Machine-learning estimates, not calculations

At the estimated HSE06 level, the Sn–vacancy complex (Sn_Si–V_Si) in β-Si3N4 (remark: shallow levels aren't counted) shows an E(3-/4-) - E_VBM of 3.3 eV. According to estimated HSE06, La on B's site next to O on N's site in BN [F-43m] (remark: shallow levels aren't counted) has an E(+/0) - E_VBM of 4.83 eV. At the ML-HSE06 level, the B–Ni complex (B_Ge–Ni_i) in zinc-blende SiGe (ordered arrangement of the alloy atoms) (remark: shallow levels aren't counted) shows an E(0/-) - E_VBM of 0.41 eV. According to surrogate HSE06, the Lu–Si complex (Lu_Zr–Si_Zr) in HfZrO4 [Pc, No. 7] (ordered arrangement of the alloy atoms) (remark: shallow levels aren't counted) has an E(+/0) - E_VBM of 0.64 eV.